According to ML-r²SCAN, the PtZn2Ga(11-2) surface (space group C2/m) has a γ_surf of 1.01 J/m².

According to ML-r²SCAN, the FrRbZrTe3(20-1) surface (space group Cm) has a γ_surf of 0.15 J/m².

According to ML-r2SCAN+rVV10, the Mg2BiAs(10-10) surface (space group P63/mmc) has a γ_surf of 0.59 J/m².

At the ML-r²SCAN level, the LaZn3As3(0001) surface (space group P-3m1) shows a γ_surf of 0.34 J/m².

At the ML-r²SCAN level, the ordered Zr0.5Hf0.5Cu2(111) surface (space group F-43m) shows a γ_surf of 1.85 J/m².

According to ML-r²SCAN, the NaTi2N3(011) surface (space group Immm) has a γ_surf of 1.20 J/m².

At the ML-r²SCAN level, the HfNiSi2(0001) surface (space group P-3m1) shows a γ_surf of 1.75 J/m².

At the ML-r2SCAN+rVV10 level, the BaCaPdGa(0001) surface (space group R3m) shows a γ_surf of 0.34 J/m².

At the ML-r²SCAN level, the Ca3ZnPtO6(01-15) surface (space group R-3c) shows a γ_surf of 1.40 J/m².

At the ML-r2SCAN+rVV10 level, the (20-1) surface of ZnH4O2F4 (space group Cm) shows a γ_surf of 0.41 J/m².

At the ML-r2SCAN+rVV10 level, the ordered HgTe0.5Se0.5(10-14) surface (space group R3m) shows a γ_surf of 0.28 J/m².

According to ML-r²SCAN, the (10-11) surface of RbAu3Sn4 (space group P63mc) has a γ_surf of 0.45 J/m².